# Neural-network predictions for real and hypothetical materials

BaPt2S3 in Pm; ML-r2SCAN and PBEsol+U; static permittivity: 18.5
skutterudite IrSb3; ML-r2SCAN; static permittivity: 24.9
K2RbP3H6O12 in P1; ML-r2SCAN; static permittivity: 5.59
La6Y3Sc5Fe10O36 in Ia-3d; ML-HSE06+D3; static permittivity: 20.1
SrFeNbO5 in C2/c; ML-r2SCAN+U, with HSE06's ε∞; static permittivity: 39.8
Li2ZrMoN4 in Pc; ML-r2SCAN; static permittivity: 18.0
MgHgCd2Se4 in I-42m; ML-r2SCAN and r2SCAN+rVV10; static permittivity: 11.1
CaCeCuS3 in P1; ML-PBEsol+U; static permittivity: 17.6
Cs14Ti8Ni3O26 in C2/m; ML-HSE06; static permittivity: 10.1
AuSc5S8 in F-43m; ML-r2SCAN; static permittivity: 16.2
Ca3As2P in P-62m; ML-r2SCAN and r2SCAN+rVV10; static permittivity: 12.4
FeOS in P21/c; ML-r2SCAN+U and HSE06; static permittivity: 13.7
GeSeS in P21/c; ML-r2SCAN and r2SCAN+rVV10; static permittivity: 7.6
Fe3CrV4O16 in C2; ML-r2SCAN+U, with HSE06's ε∞; static permittivity: 15.5
Bi6WO12 in P21; ML-r2SCANh; static permittivity: 39.1
SrHf(GdO3)2 in Pnc2; ML-PBE0; static permittivity: 20.4
Sc2Pt2InSb in I-42d; ML-r2SCAN; static permittivity: 20.8
Ag2MgSiS4 in P4/mbm; ML-r2SCAN; static permittivity: 8.6
Ti2PoO6 in C2/m; ML-PBE0; static permittivity: 103
NpUNiO5 in P-1; ML-PBEsol+U; static permittivity: 19.7
La3GdO6 in R-3; ML-r2SCAN; static permittivity: 16.6
Y3O4Cl in R-3m; ML-r2SCAN; static permittivity: 14.5
BaC2(P2O7)2 in C2/c; ML-r2SCAN+U and HSE06; static permittivity: 5.68
ScPSe4 in C2/m; ML-r2SCAN+rVV10 and PBEsol+U; static permittivity: 11.2